triclinic AlInZnTe2Se2 (P1) / ML-r²SCAN+rVV10 and r²SCAN / maximum e_31,f of a clamped film: 0.146 C/m²
Zr3AlSnPd3Br (Cm) / ML-r2SCAN / maximum e_31,f of a clamped film: 0.230 C/m²
Al4Ga6O15 (R3) / ML-r2SCAN / maximum e_31,f of a clamped film: 0.40 C/m²
K2PbO3 (Cmc21) / ML-r2SCAN / maximum e_31,f of a clamped film: 0.73 C/m²